compound & theory & remark & ideal work of separation (W_sep) [J/m2] \\
\hline
Ba2ZrO4(001) [I4/mmm]/W(110) [Im-3m] interface & ML-r²SCAN+rVV10 & this method failed a lab check & 1.34 \\